Machine-learning estimates, not calculations

Task: estimate the surrogate r2SCAN+rVV10 result for a Bi2Ir2O7(110) [Fd-3m]/Cr2AlC(0001) [P63/mmc] stack.
Answer: work of separation 4.18 J m-2

Q: What does surrogate r2SCAN+rVV10 give for Pm-3m LaCd(110) on F-43m ScNiBi(110) (remark: this method failed a lab check: work of separation)?
A: The work of separation is 1.93 J m-2.

Task: estimate the surrogate r2SCAN+rVV10 result for Fd-3m LaPt2(111) on P-3m1 ZrS2(0001) (remark: this method failed a lab check: work of separation).
Answer: work of separation 1.62 J m-2

Q: What does surrogate r2SCAN+rVV10 give for an YSi2(001) [I41/amd]/LaCuO3(11-20) [R-3c] stack?
A: The work of separation is 3.75 J m-2.

Task: estimate the surrogate r2SCAN+rVV10 result for a LaCuOS(001) [P4/nmm]/ZnGa2O4(100) [Fd-3m] stack.
Answer: work of separation 1.46 J m-2

Task: estimate the surrogate r2SCAN+rVV10 result for a Zr5Te4(100) [I4/m]/BaSiN2(010) [Cmce] stack (remark: this method failed a lab check: work of separation).
Answer: work of separation 0.32 J m-2

Task: estimate the surrogate r2SCAN+rVV10 result for Pm-3m ZrRu(100) on Fm-3m CdO(100) (remark: this method failed a lab check: work of separation).
Answer: work of separation 3.64 J m-2

Q: What does surrogate r2SCAN+rVV10 give for Ca(111) on Mo-ended Mo3Si(001) (A15 structure) (remark: this method has passed no lab check, and failed one on pairs that react)?
A: The work of separation is 2.21 J m-2.

Q: What does surrogate r2SCAN+rVV10 give for a Ga4GeO8(20-1) [C2/m]/KNdTe2(0001) [R-3m] stack?
A: The work of separation is 0.55 J m-2.

Q: What does surrogate r2SCAN+rVV10 give for a Sc2C(0001) [P-3m1]/SrPd5(10-10) [P6/mmm] stack?
A: The work of separation is 4.2 J m-2.

Q: What does surrogate r2SCAN+rVV10 give for Pmmn TaNi3(010) on P4/mbm Ta3B2(110)?
A: The work of separation is 5.37 J m-2.

Task: estimate the surrogate r2SCAN+rVV10 result for a TiN(100) [Fm-3m]/Ag2SeO4(001) [Fddd] stack (remark: this method failed a lab check: work of separation).
Answer: work of separation 1.49 J m-2

Task: estimate the surrogate r2SCAN+rVV10 result for a Cu3NbS4(100) [P-43m]/CaTiO3(010) [Pnma] stack.
Answer: work of separation 1.01 J m-2

Task: estimate the surrogate r2SCAN+rVV10 result for an Ir2Si(001) [Pnma]/Mg2Si(110) [Fm-3m] stack (remark: this method failed a lab check: work of separation).
Answer: work of separation 3.1 J m-2

Task: estimate the surrogate r2SCAN+rVV10 result for a BiVO4(010) [C2/c]/CaO2(001) [I4/mmm] stack.
Answer: work of separation 0.55 J m-2

Q: What does surrogate r2SCAN+rVV10 give for a CoCr2O4(110) [Fd-3m]/AlInAs2(100) [P-4m2] [zincblende (110)] stack?
A: The work of separation is 1.96 J m-2.